| compound | space group | case | theory | remark | result |
|---|---|---|---|---|---|
| amorphous Sn52P48 oxide | - | - | ML-r²SCAN | a learned potential made the glass | dielectric constant κ (static) 8.9 |
| Na2CoMoO4 (sodium cobalt molybdenum oxide) | Pc | (010) face | ML-r2SCAN+U | - | surface energy 0.77 J/m2 |
| Ba2Sr2Cr2HO6F | C2/m | - | ML-HSE06 | - | high-frequency relative permittivity 3.85 |
| Ra3La(BO3)3 | R-3 | (11-20) surface | ML-r²SCAN | - | surface energy 0.71 J/m2 |
| Sr4Sn3O10 (strontium tin oxide) | Cmce | - | ML-r2SCAN+U | - | hole mass 5.7 m0 |
| Ga6Tc3Ir2Pt intermetallic | P4mm | (100) face | ML-r²SCAN | - | electron work function 4.69 eV |
| Ti4Zn4FeGe3O16 | Pnma | - | ML-HSE06 | - | static dielectric constant 18.6 |
| LiCu2TaS4 (lithium copper tantalum sulfide) | P-42m | - | ML-r2SCAN+rVV10 | - | conduction-band effective mass 1.25 m0 |
| amorphous HfO2–Al2O3–ZnO (79.3 mol% HfO2, 11.7 mol% Al2O3, 8.9 mol% ZnO) | - | - | ML-r2SCAN+rVV10 | a learned potential made the glass | tensile modulus 149 GPa |
| rhombohedral GeSb2Te4 (0001) covered by cubic LuNiSb (100), coincidence cell 2 | - | - | ML-r2SCAN+rVV10 | this method failed a lab check | work of separation 1.17 J/m2 |
| TlPb3Te4 | Pm-3m | (100) surface | ML-RPBE | - | hydrogen adsorption energy calculated with the RPBE functional 0.32 eV |
| Ag2CdAl intermetallic | P4/mmm | (112) face | ML-r2SCAN+rVV10 | - | electron work function 4.42 eV |
| NaTl9Te6 (sodium thallium telluride) | I4/m | - | ML-r2SCAN, from the Fermi surface | - | mean intraband plasma frequency 1.15 eV |
| YZr2Sn intermetallic | Fm-3m | - | ML-r²SCAN | - | intraband plasma frequency 3.62 eV |
| Sr5PdNb36O96 (strontium palladium niobium oxide) | Pm | (10-1) face, from the bulk band edges | ML-HSE06 | - | ionization potential 7.24 eV |
| Sr3CaV2O9 (strontium calcium vanadium oxide) | P-3m1 | - | ML-r²SCAN | - | G 76 GPa |
| Cu2MgSnTe4 | I-42m | - | ML-r²SCAN | - | hole mass 0.55 m0 |
| Cs4V2O7 (cesium vanadium oxide) | C2/m | - | ML-r2SCANh | - | static dielectric constant 8.4 |
| Y4SiPTe2 | P2/m | - | ML-r²SCAN | - | enthalpy of formation -1.57 eV/atom |
| amorphous Si0.59Al0.41O1.26N0.36 | - | - | ML-r²SCAN | a learned potential made the glass | dielectric constant κ (static) 6.57 |
| Nb | Im-3m | dilute Ru solute | ML-r²SCAN | - | E_sol relative to the pure solute element -1.14 eV |
| MnGa3Se4 | P63mc | neutral Se vacancy, Se-rich | ML-r2SCAN+rVV10 | - | defect formation enthalpy ΔHf 2.95 eV |
| amorphous Si85Ti15 oxide | - | - | ML-r2SCAN+rVV10 | a learned potential made the glass | density ρ 2.34 g cm⁻³ |
| HfSe2 monolayer on a Ni (100) electrode | - | - | ML-r2SCAN+rVV10 | - | work of adhesion W_adh for rigid separation 1.34 J/m2 |
| InAlS2 | Cc | - | ML-r2SCAN+rVV10 | - | estimated band-gap energy 1.38 eV |
| Ga8Ni4SbP2 | P63mc | - | ML-r²SCAN | - | estimated band-gap energy 0.00 eV |
| Na2VCoH6 | Fm-3m | - | ML-r2SCAN+rVV10 | - | estimated band-gap energy 0.00 eV |
| Tl3Sb2I9 | P-1 | - | ML-HSE06 | - | estimated band-gap energy 2.16 eV |
| CoIrGaAl intermetallic | P4mm | (001) face | ML-BEEF-vdW, on RPBE's structures | - | O adsorption energy (BEEF-vdW) -0.27 eV |
| LiHfNiAl | F-43m | - | ML-r²SCAN | - | static dielectric constant 28.5 |
| CrIrSi2 (chromium iridium silicide) | P1 | - | ML-HSE06 | - | estimated band-gap energy 0.14 eV |
| amorphous SiO2/HfO2 gate stack with 50% Lu–50% Tc oxide dipole layer | - | - | ML-r²SCAN | a learned potential made the glass; this method failed a lab check; the HfO2 is largely crystalline | ΔVth -0.193 V |